Estimates, from a fitted model

Columns: ML-estimated bandgap [eV]; ML-estimated formation enthalpy [eV/at.]; ML-estimated thermal conductivity k [W m⁻¹ K⁻¹]
Gd2ZnSe4: 2.00, -1.73, 1.58
MnMgS2: 3.15, -1.38, 3.62
hafnium cerium oxide Hf0.05Ce1.95O3: 2.51, -3.77, 3.00
potassium thallium bromide K0.98Tl0.02Br (Fm-3m, No. 225): 6.73, -2.00, 2.57
Cd0.1Hg0.9O: 2.11, -0.56, 1.68
NaSb0.5P0.5S2: 2.37, -0.76, 1.01
potassium lithium holmium chloride K2LiHoCl6: 7.02, -2.43, 0.96
indium(I) fluoride: 1.72, -1.80, 3.81
VPS2O8: 2.62, -1.82, 2.95
tungsten calcium oxide W0.95Ca0.05O3: 2.90, -2.22, 5.8
intermetallic Ga2Os: 0.47, -0.25, 7.7
SmAsS4: 2.36, -1.03, 1.72
ScCu3O3: 2.17, -1.72, 1.84
B0.02Al0.98As: 2.13, -0.56, 40.2
NaBr0.2Cl0.8: 7.72, -2.08, 3.16
neodymium manganese zinc oxide NdMn0.04Zn0.96O2: 2.81, -2.76, 2.31